Task: estimate the ML-r²SCAN result for BiAl2InMg in Cmcm.
Answer: longitudinal speed of sound 3.3 km s⁻¹

Task: estimate the ML-r²SCAN result for CuCo2Al4Li9Si in Imm2.
Answer: longitudinal speed of sound 6.6 km s⁻¹

Task: estimate the ML-r²SCAN+U result for CrAs2O4 in P42/mbc.
Answer: longitudinal speed of sound 4.4 km s⁻¹

Task: estimate the ML-r²SCAN result for Mg2Ir4SnAs3 in P-4m2.
Answer: longitudinal speed of sound 4.3 km s⁻¹

Q: What does ML-r²SCAN+rVV10 give for Sr7Sb3O2 in P-3m1?
A: The longitudinal speed of sound is 4.1 km s⁻¹.

Q: What does ML-r²SCAN give for MgAg2 in I4/mmm?
A: The longitudinal speed of sound is 3.8 km s⁻¹.

Q: What does ML-r²SCAN give for Pt2NiTe4 in C2/m?
A: The longitudinal speed of sound is 3.5 km s⁻¹.

Q: What does ML-r²SCAN give for Pt2VAl3 in P4/mmm?
A: The longitudinal speed of sound is 5.0 km s⁻¹.

Q: What does ML-r²SCAN give for Ba12Zn6Sn in Im-3?
A: The longitudinal speed of sound is 2.4 km s⁻¹.

Task: estimate the ML-r²SCAN+rVV10 result for SrCl2 in I-42d.
Answer: longitudinal speed of sound 3.8 km s⁻¹

Q: What does ML-r²SCAN give for ZnCo3Cr2 in P4/mmm?
A: The longitudinal speed of sound is 6.0 km s⁻¹.

Q: What does ML-r²SCAN give for Ni9In5ZnMg8 in P2/m?
A: The longitudinal speed of sound is 4.8 km s⁻¹.